Neural-network predictions for possibly hypothetical materials:

[ML-r²SCAN] ThPb₃ (Pm3̄m, cubic), neutral vacancy on the Th sublattice (V_Th), thorium chemical potential at its upper limit: formation enthalpy = 1.40 eV
[ML-RPBE] Fe2Li3 (I4/mmm), (103) surface: RPBE adsorption energy of H = -0.43 eV
[ML-r²SCAN] Al₄CrCo₂Si₃Tc(010) (Cm, monoclinic): electron work function = 4.61 eV
[ML-r²SCAN+rVV10 with HSE06 band edges] P41212 Ti5Si4(100) on Fm-3m HfO2(111) (remark: this method failed a lab check): electron injection barrier = 1.39 eV
[ML-HSE06 + SOC] InₓGa₁₋ₓAs (x = 0.8125)/InAs₁₋ₓSbₓ (x = 0.125) heterojunction on a (001) In₀.₈₇₅Al₀.₁₂₅P substrate (remark: this method failed a lab check): electron barrier from In₀.₈₁₂₅Ga₀.₁₈₇₅As into InAs₀.₈₇₅Sb₀.₁₂₅ = -0.03 eV
[ML-r²SCAN] Mg₅Ag₂In₄ (Pbam, orthorhombic): shear modulus G = 21.2 GPa
[ML-r²SCAN+rVV10] tetragonal Fe₂B(101)/cubic LiCl(100) stack (remark: this method failed a lab check): work of separation per unit area = 0.55 J/m²
[an ML model of a dielectric-dependent hybrid + SOC] Ca₀.₅Pb₀.₅Zr₀.₅Sn₀.₅O₃/SrZrₓHf₁₋ₓO₃ (x = 0.75) heterojunction on a (001) SrTiO₃ substrate (remark: this method failed a lab check): electron barrier from Ca₀.₅Pb₀.₅Zr₀.₅Sn₀.₅O₃ into SrZr₀.₇₅Hf₀.₂₅O₃ = 0.19 eV
[ML-r²SCAN] Mo2ScP2 (Immm): unscreened plasma frequency = 3.98 eV
[ML-r²SCAN] Sr₂Rh₅B₂ (R3̄m, rhombohedral): formation energy from the elements = -0.48 eV/atom
[ML-r²SCAN+U+rVV10] Li6MnBr8 (Fm-3m): estimated electronic band gap = 4.23 eV
[ML-r²SCAN+rVV10] tetragonal PdHg(110)/cubic MgS(100) stack (remark: this method failed a lab check): work of separation per unit area = 0.70 J/m²
[ML-r²SCAN+rVV10] RbK₂TaSe₄ (P1̄, triclinic): formation energy from the elements = -1.32 eV/atom
[ML-r²SCAN] crystalline Zr₃Nb gate on a-HfO₂, with 2 interfacial O atoms per nm² (remark: a learned potential made the glass; this method failed a lab check): effective work function = 3.58 eV
[ML-RPBE] AuBi₂(011̄2) (P3̄m1, trigonal): RPBE adsorption energy of Cl = -0.35 eV
[ML-r²SCAN+rVV10] 1L ZrNCl contacted by Ni(100): work per unit area to rigidly separate the interface = 0.54 J/m²
[ML-r²SCAN+rVV10] Cs12Ag5BiCuTh5Te24 (F222): shear modulus G = 9.4 GPa
[ML-r²SCAN] Al₃B₃Rh₂O₁₂ (P1̄, triclinic): shear modulus G = 142 GPa
[ML-r²SCAN+rVV10, quasi-harmonic to first order] Bi4O3 (R-3m): r²SCAN orientation-averaged coefficient of linear thermal expansion at 300 K = 12.8 ppm/K
[ML-HSE06 + SOC] ZnₓCd₁₋ₓS (x = 0.1875)/GaAs₀.₁₈₇₅P₀.₄₃₇₅Sb₀.₃₇₅ heterojunction on a (110) InP substrate (remark: this method failed a lab check): hole barrier from Zn₀.₁₈₇₅Cd₀.₈₁₂₅S into GaAs₀.₁₈₇₅P₀.₄₃₇₅Sb₀.₃₇₅ = -1.67 eV
[ML-r²SCAN] titanium containing dissolved niobium at 850 kelvin: grain boundary segregation free energy = -0.25 eV
[ML-r²SCAN with HSE06 band edges] CaBiAlO₄ (Cmcm, orthorhombic), vacancy on the O sublattice (V_O) (remark: further charges may be stable): (0/+) charge transition level above the VBM = 2.18 eV
[ML-r²SCAN] Nb2VCr (P4/mmm): incompressibility = 170 GPa
[ML-r²SCAN] IrV gate on a-SiO₂ (remark: a learned potential made the glass): unrelaxed Wad = 1.58 J/m²